These calculated values have been blurred a little, so none is exact

compound; case; functional; binding energy (positive if they attract) (Fermi level at mid-gap) [eV]
m-HfO₂; Ca-Li pair (Ca_Hf–Liᵢ); approximate hybrid DFT (HSE06); 0.62